Machine-learning estimates, not calculations

* bixbyite In2O3, Li_In substitution next to a Na_i interstitial: surrogate HSE06 (remark: shallow levels aren't counted) 0/-1 thermodynamic level below the CBM 1.83 eV
* zinc-blende GaAs (F-43m), single Ni interstitial adjacent to substitutional Cl on the As site: ML-HSE06 (remark: shallow levels aren't counted) +2/0 level below the conduction band minimum 0.46 eV